Compound	Space group	Case	Functional	Remark	Result
BeCdSi2Sb4	I-4	-	ML-r²SCAN	-	shear modulus 33.8 GPa
mullite-type Bi₂Ga₄O₉	-	(010)-oriented surface	ML-r2SCAN+rVV10	-	ionization potential 6.05 eV
KInRaCl6	P312	-	ML-r2SCAN+rVV10	-	mh* 10.4 m_0
GeAs₂ (germanium diarsenide)	Pbam	interstitial Zn (Znᵢ)	an ML model of the study of a defect (r2SCAN+rVV10, against HSE06's band edges)	further charges may be stable	energy of formation of the defect with the Fermi energy at the gap centre, in the growth limit that favours it 1.84 eV
Td-WTe₂–ML MoSSe (Se side down) interface	-	-	ML-r2SCAN+rVV10 with HSE06 band edges	this method failed a lab check	n-type SBH 0.97 eV
BaZnAsF	P4/nmm	O on As's site	ML-HSE	further charges may be stable	(1+/0) CTL above the VBM 1.01 eV
Ca₃Fe₃Nd₂O₁₈Sr₄	P2/c	-	ML-HSE	4f levels left out	predicted energy gap 0.62 eV
AgI₃Mn	R3̄	-	ML-r2SCAN+U	-	predicted energy gap 2.80 eV
Ge₀.₂₁₈₇₅Si₀.₇₈₁₂₅/Ge heterojunction grown on GaAs(110)	-	-	ML-HSE06 with spin–orbit coupling	this method failed a lab check	VBO (Si₀.₇₈₁₂₅Ge₀.₂₁₈₇₅ relative to Ge) -0.48 eV
LaZn on H-terminated diamond(110)	-	-	ML-r²SCAN	-	specific interface energy γi -0.10 J/m^2
InAlP₂(110)/NbAu₂ interface	-	-	ML-r2SCAN with HSE06 band edges	this method failed a lab check	n-type SBH 1.15 eV
Ca₃Ga₂O₆	I4/mmm	(101)-oriented surface, from the bulk band edges	ML-HSE	-	ionization potential 5.74 eV
BiGaO₄Sr	Cmcm	(001)-oriented surface, from the bulk band edges	ML-r²SCAN	-	ionization potential 4.84 eV
Na3YAlIrO6	Pmm2	neutral Y vacancy, Y-rich	ML-r²SCAN	-	defect formation enthalpy ΔHf 7.93 eV
AgCu3Ga4Se8	P1	-	ML-r2SCAN+rVV10	-	shear modulus 27.1 GPa
Fe(110) on top of WB(112) (α-MoB structure)	-	-	ML-r2SCAN+rVV10	this method failed a lab check	ideal work of separation (W_sep) 4.62 J/m^2
C₉H₈Br₂O₃	P2₁	-	ML-r2SCAN+rVV10	-	me* 6.1 m_0
CoGeLi₂Se₄	Cm	-	ML-r2SCAN+rVV10	-	formation enthalpy -0.73 eV/atom
Ag₃BiRh₂	Pc	-	ML-GGA-PBEsol	-	shear modulus 37.9 GPa
Al (aluminum)	-	dilute Mn impurity	ML-r²SCAN	-	enthalpy of solution from the pure element -0.61 eV
SiO₂(101) [P4₁2₁2] covered by SrCaSi(100)	-	-	ML-r2SCAN+rVV10 with HSE06 band edges	-	VBO (SrCaSi relative to SiO₂) 5.14 eV
hexagonal yttrium indium oxide	P6₃cm	In–Y exchange defect, charge: 0	ML-r²SCAN	-	ΔE for site exchange of a nearby atom pair 1.12 eV
Nb(110) on top of ZrSiO₄(101) (zircon structure)	-	-	ML-r2SCAN+rVV10 with HSE06 band edges	-	n-type SBH 2.02 eV
amorphous Al₀.₄Hf₀.₃₇Zr₀.₂₃O₁.₈	-	-	ML-r²SCAN	a learned potential made the glass	total dielectric constant (electronic + ionic) 16.2